Neural-network predictions (not simulated directly).

At the ML-r2SCAN+rVV10 with HSE06 band edges level, single-layer ZrS₃ on an Ag(100) electrode (remark: this method failed a lab check) shows an n-type SBH of 0.09 eV.
According to ML-r2SCAN+rVV10 with HSE06 band edges, monolayer BiOBr on TaS2 (remark: this method failed a lab check) has an n-type SBH of 1.23 eV.
According to ML-r2SCAN+rVV10 with HSE06 band edges, monolayer SnS2 on VSe2 (remark: this method failed a lab check) has an n-type SBH of 0.35 eV.
According to ML-r2SCAN+rVV10 with HSE06 band edges, single-layer MoSi₂N₄ on a ZrSiS electrode (remark: this method failed a lab check) has an n-type SBH of 1.26 eV.